Machine-learning estimates, not calculations

* zinc-blende SiGe, Ni interstitial neighboring Bi replacing Si, chemically ordered alloy: ML-estimated HSE06 E$_{bind}$ (> 0 is attractive) for Bi$_{Si}$′ + Ni$_{i}^{×}$ -> (Bi$_{Si}$-Ni$_{i}$)′ 0.19 eV